Estimated by a model fitted to DFT

Pm-3m NbIr3(110) on P6/mmm ThNi2(10-11) / ML-r2SCAN+rVV10 / interfacial work of separation 4.86 J/m^2
AlB2-type YSi₂(101̄0) on top of hexagonal VB₂(101̄1) / ML-r2SCAN+rVV10 / interfacial work of separation 2.33 J/m^2
CsCl-type HoHg(110) on top of rhombohedral KYS₂(101̄4) / ML-r2SCAN+rVV10 (remark: this method failed a lab check: work of separation) / interfacial work of separation 0.98 J/m^2
cubic LaSe(100) on top of tetragonal ThOTe(001) / ML-r2SCAN+rVV10 (remark: this method failed a lab check: work of separation) / interfacial work of separation 0.93 J/m^2
cubic CoSi(100) on top of hexagonal Ta₄AlC₃(0001) / ML-r2SCAN+rVV10 / interfacial work of separation 4.48 J/m^2
cubic TbHg(100) on top of fcc Ag(100) / ML-r2SCAN+rVV10 / interfacial work of separation 2.31 J/m^2
hexagonal NiAs(101̄0) on top of orthorhombic YF₃(010) / ML-r2SCAN+rVV10 (remark: this method failed a lab check: work of separation) / interfacial work of separation 0.27 J/m^2
tetragonal WSi₂(001) on top of tetragonal PtS(110) / ML-r2SCAN+rVV10 (remark: this method failed a lab check: work of separation) / interfacial work of separation 2.88 J/m^2